According to ML-r²SCAN+rVV10, cobalt titanium tungsten sulfide (CoTiW$_2$S$_6$) in #59 has a maximum ρλ over the transport axes of 301 ×10⁻¹⁶ Ω m².
According to ML-r²SCAN+rVV10, Bi6Sb2AsTe3 in C2/m has a maximum ρλ over the transport axes of 21.9 ×10⁻¹⁶ Ω m².
At the ML-r²SCAN level, Sc2Ga2S in R-3m shows a maximum ρλ over the transport axes of 21.5 ×10⁻¹⁶ Ω m².
At the ML-r²SCAN level, La$_2$Pt$_6$OSi in #59 shows a maximum ρλ over the transport axes of 41.7 ×10⁻¹⁶ Ω m².
At the ML-r²SCAN level, tungsten molybdenum carbide (W$_2$MoC$_3$) in #164 shows a maximum ρλ over the transport axes of 17.8 ×10⁻¹⁶ Ω m².
At the ML-r²SCAN level, LaAl$_3$In$_3$Au$_4$ intermetallic in #123 shows a maximum ρλ over the transport axes of 27.1 ×10⁻¹⁶ Ω m².
At the ML-r²SCAN level, Hf$_6$In$_2$CuRu intermetallic in #127 shows a maximum ρλ over the transport axes of 36.2 ×10⁻¹⁶ Ω m².
At the ML-r²SCAN level, Nb$_2$Ga intermetallic in #139 shows a maximum ρλ over the transport axes of 15.2 ×10⁻¹⁶ Ω m².
At the ML-r²SCAN level, ScRh$_3$Al$_2$ intermetallic in #123 shows a maximum ρλ over the transport axes of 24.7 ×10⁻¹⁶ Ω m².
At the ML-r²SCAN level, vanadium ruthenium silicide (V$_2$Ru$_3$Si) in #164 shows a maximum ρλ over the transport axes of 31.8 ×10⁻¹⁶ Ω m².
At the ML-r²SCAN level, yttrium iridium indium carbide (Y$_2$IrInC) in #123 shows a maximum ρλ over the transport axes of 14.3 ×10⁻¹⁶ Ω m².
According to ML-r²SCAN, Cr2Al5 in P63/mmc has a maximum ρλ over the transport axes of 55 ×10⁻¹⁶ Ω m².